Estimates for ideal, clean interfaces

According to ML-r²SCAN+rVV10, cubic TiC(100)/cubic ScPt(111) has a work of separation of 2.34 J/m².
At the ML-r²SCAN+rVV10 level, P-6m2 WN(10-10) on Pm-3m CsPbCl3(100) (remark: this method failed a lab check: work of separation) shows a work of separation of 0.43 J/m².
At the ML-r²SCAN+rVV10 level, fcc Cu(111)/cubic Si(111) (remark: this method failed a lab check: work of separation) shows a work of separation of 3.04 J/m².
According to ML-r²SCAN+rVV10, cubic FeCo(110)/tetragonal ZnSnAs2(110) (remark: this method failed a lab check: work of separation) has a work of separation of 2.5 J/m².
At the ML-r²SCAN+rVV10 level, the Al3Sc(111)/YVO4(100) (zircon type) interface (remark: this method failed a lab check: a work of adhesion's change between two substrates) shows a work of separation of 1.1 J/m².
According to ML-r²SCAN+rVV10, Pm-3m SmRh(100) on Fd-3m Bi2Ru2O7(110) has a work of separation of 4.43 J/m².
According to ML-r²SCAN+rVV10, fcc Cu(100)/rhombohedral NaErS2(0001) (remark: this method failed a lab check: work of separation) has a work of separation of 0.38 J/m².
At the ML-r²SCAN+rVV10 level, I4/m Nb5Se4(110) on Pm-3m ZrIr3(100) shows a work of separation of 2.77 J/m².
According to ML-r²SCAN+rVV10, cubic FeNi3(100)/rhombohedral UO2F2(0001) (remark: this method failed a lab check: work of separation) has a work of separation of 1.3 J/m².
At the ML-r²SCAN+rVV10 level, tetragonal Cs2HgO2(110)/Ruddlesden-Popper Ca3Ti2O7(100) shows a work of separation of 0.56 J/m².
At the ML-r²SCAN+rVV10 level, hexagonal PtSn(10-11)/orthorhombic Ir3Si4(100) shows a work of separation of 3.03 J/m².
At the ML-r²SCAN+rVV10 level, fcc Al(100)/cubic RuAl(110) shows a work of separation of 4.18 J/m².